Estimates for ideal, clean interfaces

With ML-r2SCAN+rVV10, we obtain for MgAu (111) on top of LaNi2 (111) a work of separation of 2.25 J/m².